Na9Fe4Mo5O24(VO4) [R3m] by ML-r2SCAN+U -> modulus of rigidity (G) 30.5 GPa